Neural-network predictions for real and hypothetical materials (not calculations):

Task: estimate the ML-HSE06+SOC result for the interface of In0.25Ga0.75As0.1875P0.8125 with In0.25Al0.75P, (001) orientation, at the in-plane lattice constant of GaAs (remark: this method failed a lab check).
Answer: valence band lineup (In0.25Ga0.75As0.1875P0.8125 measured from In0.25Al0.75P) 0.50 eV